Estimates, from a fitted model

Columns: ML-estimated enthalpy of formation [eV per atom]; ML-estimated Debye temperature [K]; ML-estimated Hill shear modulus [GPa]
BBrF6: -1.8 200 7.0
Cl4FSb: -1.1 140 5.1
thallium oxychloride (TlOCl): -0.9 170 16.4
Mn2Te: -0.23 210 21.5
NOPr3S2: -2.6 280 39.7
Er0.03Sm1.97O3: -3.8 370 58
BFe4NaO8: -1.9 510 51
Br4CdFe: -0.9 150 9.7
europium thioaluminate (EuAl2S4): -1.8 300 25.0
Ta2Cu2As4S11: -0.51 230 17.8
GeI11Yb3: -1.2 110 8.0
Li2Pt(OH)6: -1.3 430 29.8
Mg2Sb (space group P4/nmm): -0.37 260 18.8
O17P6Zn2: -2.3 460 33.6
GaH6Na3: -0.18 380 13.0
Se5V2: -0.64 220 20.3